Machine-learning estimates, not calculations

Within ML-estimated r²SCAN+rVV10, the Zr5Al3C(0001)/Bi2Se3(0001) interface (remark: this method failed a lab check: work of separation) is found to have a work of separation W_sep of 2.39 J/m². the Ir3Ge7(110)/La10Si8O3(10-10) interface was studied in ML-estimated r²SCAN+rVV10, where its work of separation W_sep equals 2.36 J/m². Within ML-estimated r²SCAN+rVV10, the SnSe2(0001)/RbTbS2(10-14) interface is found to have a work of separation W_sep of 0.28 J/m². Within ML-estimated r²SCAN+rVV10, the Pd3Sn(111)/RuP2(010) interface (remark: this method failed a lab check: work of separation) is found to have a work of separation W_sep of 2.9 J/m². the SiTe2(01-11)/Sb2Te(0001) interface was studied in ML-estimated r²SCAN+rVV10, where its work of separation W_sep equals 0.25 J/m². Fm-3m Cu(111) on I4/mcm RbN3(100) was studied in ML-estimated r²SCAN+rVV10 (remark: this method failed a lab check: work of separation), where its work of separation W_sep equals 0.54 J/m². the ErAs(100)/Mg2NF(001) interface was studied in ML-estimated r²SCAN+rVV10 (remark: this method failed a lab check: work of separation), where its work of separation W_sep equals 1.4 J/m². Within ML-estimated r²SCAN+rVV10, the rhombohedral InSe(0001)/cubic GeTe(111) interface is found to have a work of separation W_sep of 0.37 J/m². Within ML-estimated r²SCAN+rVV10, the LaRh2(111)/TbHg(110) interface is found to have a work of separation W_sep of 2.53 J/m². the NdS(100)/RhSi(100) interface was studied in ML-estimated r²SCAN+rVV10, where its work of separation W_sep equals 1.82 J/m². Within ML-estimated r²SCAN+rVV10, the Pt2Si(101)/InBi(102) interface is found to have a work of separation W_sep of 1.45 J/m². the WSi2(001)/CaMg2Sb2(0001) interface was studied in ML-estimated r²SCAN+rVV10 (remark: this method failed a lab check: work of separation), where its work of separation W_sep equals 1.31 J/m². Within ML-estimated r²SCAN+rVV10, the Pt3Si(10-1)/YPt2(100) interface is found to have a work of separation W_sep of 3.83 J/m². Within ML-estimated r²SCAN+rVV10, Pnma SrRuO3(010) on Cmc21 Cs2Se3(010) (remark: this method failed a lab check: work of separation) is found to have a work of separation W_sep of 1.03 J/m². Within ML-estimated r²SCAN+rVV10, the RbSmO2(10-14)/trigonal La2O3(0001) interface is found to have a work of separation W_sep of 0.88 J/m². the BiO2(100)/Cu2CdSnTe4(101) interface was studied in ML-estimated r²SCAN+rVV10, where its work of separation W_sep equals 0.58 J/m².